Learned estimates of DFT results for possibly hypothetical materials

Formula, Space group, Functional, Predicted least direct gap [eV]
BaPS2, "P21/c, #14", ML-HSE, 2.72
CoTe7Se8O32, P1, ML-r2SCAN+U, 1.98
AgNaS2Se2Y2, "R-3m, #166", ML-HSE, 3.14
H3KS2, "C2/m, #12", ML-r2SCAN+rVV10, 4.28
Au2WO4(TeO3)2, C2/c, ML-HSE, 3.06
Ag5Cs6K9S30Zr10, "P-1, #2", ML-r2SCAN+rVV10, 1.65
Ba2OTe, "P4/nmm, #129", ML-HSE, 2.53
Rb4GeO4, P-1, ML-HSE, 4.26
Cl8NaRb3Zn2, "P-3m1, #164", ML-r2SCAN+rVV10, 5.10
O12P4Zr, "C2/c, #15", ML-HSE, 6.33
AlCaCl4, "P-1, #2", ML-HSE, 4.38
C44H24N4, "P-1, #2", ML-HSE, 1.57
Cs2F4NaRb, "P2/m, #10", ML-HSE, 7.50
N2Se3Zr3, "Cmcm, #63", ML-HSE, 1.73
AsBeClZn, "Pna21, #33", ML-HSE, 3.09
sinhalite (AlBMgO4), -, ML-HSE, 8.10